Machine-learning estimates, not calculations

According to ML-estimated r²SCAN+rVV10, the AgMg (110)–PtSi (111) (MnP type) interface (remark: this method has passed no lab check, and failed one on pairs that react) has an ideal work of separation of 2.32 J m⁻².